Predictions of a model fitted to DFT for real and hypothetical materials

Ca2Au4Mg5 [Fmmm]
functional: ML-DFT-r2SCAN
remark: probably metallic, and in good metals electrons carry most of the heat
minimum lattice thermal conductivity: 0.50 W/(m K)